Machine-learning estimates.

[ML-DFT-r2SCAN] Mg2Pt3GaSn4 in Cmcm: average volume per atom = 20.6 A^3/atom
[ML-DFT-r2SCAN] Sc(IO3)(CrO4) in P1: average volume per atom = 14.7 A^3/atom
[ML-r2SCAN+rVV10] Sr2NiRuSb2 in R3m: average volume per atom = 25.2 A^3/atom
[ML-DFT-HSE06] ZnGe2O5 in Cmcm: average volume per atom = 10.8 A^3/atom
[ML-DFT-r2SCAN] Zr11GaSiTe2S6 in P4/mmm: average volume per atom = 20.5 A^3/atom
[ML-r2SCAN+rVV10] Cs3Ta3Sn13S32 in P-6m2: average volume per atom = 27.8 A^3/atom
[ML-DFT-r2SCAN] GdHf2AsN2 in I4/m: average volume per atom = 15.8 A^3/atom
[ML-DFT-r2SCAN] Au8Ga3 in P-1: average volume per atom = 17.5 A^3/atom